# Predictions of a model fitted to DFT for real and hypothetical materials (not first-principles results)

With ML-r²SCAN, we obtain for ScCo2Rh2 (I4/mmm) a formation energy of -0.32 eV/atom.

With ML-r²SCAN, we obtain for NiMg$_{2}$B$_{6}$ (Pbam, no. 55) a formation energy of -0.20 eV/atom.

Calculations on DyCaSi$_{2}$ (Cmcm, no. 63) with ML-r²SCAN yield a formation energy of -0.71 eV/atom.

With ML-r²SCAN, we obtain for RuAcCa$_{2}$O$_{6}$ (P4$_{2}$/m, no. 84) a formation energy of -2.67 eV/atom.

With ML-GGA-PBEsol, we obtain for BeIn2Te4 (I-4) a formation energy of -0.31 eV/atom.

With ML-r²SCAN, we obtain for Nb$_{3}$SbP$_{6}$O$_{24}$ (R3, no. 146) a formation energy of -2.48 eV/atom.

With ML-r2SCAN+rVV10, we obtain for Tl$_{2}$SbSe$_{5}$ (P3m1, no. 156) a formation energy of -0.20 eV/atom.

Calculations on NbTiAsO$_{6}$ (P$\bar{1}$, no. 2) with ML-r²SCAN yield a formation energy of -2.55 eV/atom.